# Machine-learning estimates (not first-principles results)

Calculations on MgZrO3 (No. 148) with ML-HSE06 with spin-orbit coupling where it matters, over all directions yield an electron effective mass m* of 2.9 m₀.

With ML-r2SCAN+rVV10, we obtain for Cs2CoGe2TeS4 (No. 82) an electron effective mass m* of 4.5 m₀.

Calculations on Mg2B2O5 (No. 1) with ML-DFT-r2SCAN yield an electron effective mass m* of 0.54 m₀.

Calculations on Ag2Mn(SeO4)2·2H2O (No. 14) with ML-r2SCAN+U yield an electron effective mass m* of 0.49 m₀.

With ML-DFT-r2SCAN, we obtain for Li2CuNbS4 (No. 82) an electron effective mass m* of 1.69 m₀.

With ML-DFT-r2SCAN, we obtain for Na5AlO4 (No. 59) an electron effective mass m* of 0.45 m₀.

With ML-DFT-r2SCAN, we obtain for K3VMo3O13·2H2O (C2/m) an electron effective mass m* of 12.1 m₀.

Calculations on Gd(SO4)(OH) (No. 14) with ML-DFT-r2SCAN yield an electron effective mass m* of 33 m₀.

With ML-DFT-r2SCAN, we obtain for Rb2NaCuH6 (Fm-3m) an electron effective mass m* of 0.52 m₀.

Calculations on Ba4SnN4 (No. 137) with ML-r2SCAN+rVV10 yield an electron effective mass m* of 0.54 m₀.

With ML-DFT-r2SCAN, we obtain for CrAs2O6 (No. 15) an electron effective mass m* of 2.67 m₀.

Calculations on Cs5Rb5Zn4Cd6P10 (P-3m1) with ML-r2SCAN+rVV10 yield an electron effective mass m* of 0.264 m₀.

Calculations on C7H6FNO4 (No. 15) with ML-r2SCAN+rVV10 yield an electron effective mass m* of 6.3 m₀.

Calculations on NASICON-type Na4Hf2Ge3O12 with ML-DFT-r2SCAN yield an electron effective mass m* of 0.46 m₀.

With ML-r2SCAN+rVV10, we obtain for GdCu2Si2Te4S2 (No. 148) an electron effective mass m* of 1.24 m₀.

Calculations on Ho2MgZnTe5 (Cmc21) with ML-r2SCAN+rVV10 yield an electron effective mass m* of 0.48 m₀.

With ML-r2SCAN+U, we obtain for K2NaUBr6 (P21/c) an electron effective mass m* of 4.9 m₀.

Calculations on Ca(AsF6)2 (No. 115) with ML-r2SCAN+rVV10 yield an electron effective mass m* of 0.92 m₀.

With ML-r2SCAN+rVV10, we obtain for Rb2ScBr5 (No. 123) an electron effective mass m* of 2.9 m₀.

With ML-r2SCAN+U, we obtain for Nb2VO6 (No. 136) an electron effective mass m* of 1.73 m₀.

With ML-r2SCAN+rVV10, we obtain for Mg2Tl6CdS6 (C2/m) an electron effective mass m* of 0.34 m₀.

Calculations on Zr5Ge7O24 (No. 7) with ML-DFT-r2SCAN yield an electron effective mass m* of 0.85 m₀.

With ML-r2SCAN+U+rVV10, we obtain for TlCuCoCl4 (No. 82) an electron effective mass m* of 18.7 m₀.

With ML-DFT-r2SCAN, we obtain for BaNa2Cr2PdSO10 (No. 12) an electron effective mass m* of 9.3 m₀.